| crystal | space group | theory | result |
|---|---|---|---|
| NiSi3P4 | Pmc21 | ML-r²SCAN and r²SCAN+rVV10 | electronic part of the relative permittivity (ε<sub>el</sub>) 15 |
| KHgCdCl5 | C2/c | ML-r²SCAN and r²SCAN+rVV10 | electronic part of the relative permittivity (ε<sub>el</sub>) 3.0 |
| C10H14F6N2O4V2 | P-1 | ML-HSE06 | electronic part of the relative permittivity (ε<sub>el</sub>) 2.6 |
| BeGe<sub>2</sub>P<sub>2</sub> | P2<sub>1</sub> | ML-r²SCANh | electronic part of the relative permittivity (ε<sub>el</sub>) 11 |
| CsCuI3 | I4/mmm | ML-r²SCAN+rVV10 and HSE06 | electronic part of the relative permittivity (ε<sub>el</sub>) 9 |
| Ga<sub>2</sub>MoO<sub>5</sub> | C2/m | ML-HSE06 | electronic part of the relative permittivity (ε<sub>el</sub>) 4.4 |
| Zn<sub>2</sub>Ru<sub>2</sub>O<sub>7</sub> | P2<sub>1</sub> | ML-HSE06, on the structure from r²SCAN | electronic part of the relative permittivity (ε<sub>el</sub>) 10 |
| Cd<sub>2</sub>TeS | P-4m2 | ML-HSE06 | electronic part of the relative permittivity (ε<sub>el</sub>) 6.2 |
| NaPb<sub>2</sub>BiO<sub>6</sub> | R3 | ML-r2SCAN | r2SCAN electronic dielectric constant 6.4 |
| Sb<sub>2</sub>TeS<sub>2</sub> | R3m | ML-r2SCAN | r2SCAN electronic dielectric constant 21 |
| MgNiF5 | P21/c | ML-r²SCAN and HSE06 | electronic part of the relative permittivity (ε<sub>el</sub>) 2.5 |
| BaSrGa<sub>2</sub>Se<sub>5</sub> | Pbca | ML-r2SCAN | r2SCAN electronic dielectric constant 5.8 |
| MnAsO<sub>4</sub> (manganese(III) arsenate) | C2/m | ML-HSE06 | electronic part of the relative permittivity (ε<sub>el</sub>) 4.1 |
| CdSe | I4/m | ML-r²SCAN and r²SCAN+rVV10 | electronic part of the relative permittivity (ε<sub>el</sub>) 5.7 |
| AlB6AsP | F-43m | ML-r2SCAN | r2SCAN electronic dielectric constant 9 |
| BaZr2O5 | C2/m | ML-HSE06 | electronic part of the relative permittivity (ε<sub>el</sub>) 3.9 |
| orthorhombic Sr₂TeSeS | Cmcm, no. 63 | ML-r2SCAN | r2SCAN electronic dielectric constant 6.4 |
| Li<sub>2</sub>Cu<sub>6</sub>AgBi<sub>2</sub>AsS<sub>12</sub> | I-42m | ML-r2SCAN | r2SCAN electronic dielectric constant 12 |
| Ac<sub>3</sub>Ga<sub>2</sub>AgO<sub>8</sub> | P-3m1 | ML-HSE06 | electronic part of the relative permittivity (ε<sub>el</sub>) 3.8 |
| AuGaS<sub>3</sub> | P6<sub>1</sub> | ML-HSE06 | electronic part of the relative permittivity (ε<sub>el</sub>) 6.3 |
| LiCa<sub>6</sub>H<sub>9</sub>IBr<sub>3</sub> | P-3m1 | ML-r²SCAN and HSE06 | electronic part of the relative permittivity (ε<sub>el</sub>) 3.8 |
| Ba<sub>8</sub>ZnSn<sub>7</sub>O<sub>16</sub> | Cm | ML-r2SCAN | r2SCAN electronic dielectric constant 5.2 |
| Na<sub>2</sub>HgP<sub>2</sub>PdS<sub>6</sub> | P-1 | ML-r2SCAN | r2SCAN electronic dielectric constant 5.4 |
| InGa<sub>3</sub>N<sub>4</sub> | P-43m | ML-HSE06 | electronic part of the relative permittivity (ε<sub>el</sub>) 5.6 |